trigonal AuHgNb2S4 (P-3m1) was studied in ML-r²SCAN, where its elastic shear modulus equals 31 GPa.
orthorhombic DySc2Bi (Cmcm) was studied in ML-r2SCAN+D4, where its elastic shear modulus equals 38 GPa.
Within ML-r²SCAN, HfMo2 (I4122) is found to have an elastic shear modulus of 67 GPa.
Within ML-r²SCAN, cubic CaCd3O4 (Pm-3m) is found to have an elastic shear modulus of 61 GPa.
FeTa3Os4(BO3)8 (R-3) was studied in ML-r²SCAN, where its elastic shear modulus equals 84 GPa.
Within ML-r2SCAN+U, triclinic La3ScCr4O16 (P1) is found to have an elastic shear modulus of 39 GPa.
Within ML-r²SCAN, hexagonal RhGeNb2O6 (P6_3/mcm) is found to have an elastic shear modulus of 51 GPa.
Within ML-r²SCAN, HfAg2 (P6/mmm) is found to have an elastic shear modulus of 47 GPa.
rhombohedral Sc2P3Cu (R-3m) was studied in ML-r²SCAN, where its elastic shear modulus equals 51 GPa.
Within ML-r²SCAN, Si15Ni4Mo5Ir3 (P2/c) is found to have an elastic shear modulus of 122 GPa.
cubic FeAgPt6Au (Fm-3m) was studied in ML-r²SCAN, where its elastic shear modulus equals 62 GPa.
trigonal In7Cu14Ir10Pt (P3m1) was studied in ML-r²SCAN, where its elastic shear modulus equals 57 GPa.
BaZrSi2O7 (P21/c) was studied in ML-r2SCAN+rVV10, where its elastic shear modulus equals 53 GPa.
Within ML-r²SCAN, Ca3Cu3Ga8 (Immm) is found to have an elastic shear modulus of 50 GPa.
Within ML-r²SCAN, orthorhombic BaY2S4 (Pnma) is found to have an elastic shear modulus of 35 GPa.
Within ML-r2SCAN+rVV10, BaTe2P2 (R-3m) is found to have an elastic shear modulus of 12 GPa.